Rough figures, taken from calculations and perturbed at random

approximate HSE06 predicts that the nearest-neighbour pair of the O vacancy and substitutional Ge on the Y site in cubic Y2O3 (Ia-3) has a E_B (neutral) of 2.21 eV.
approximate HSE06 gives zinc in place of one gallium atom beside gallium replacing an arsenic atom in zinc-blende GaAs (F-43m) a charge-conserving binding energy for Ga_As(+1) + Zn_Ga(-1) + h⁺ → Ga_As–Zn_Ga(+1) of 0.57 eV.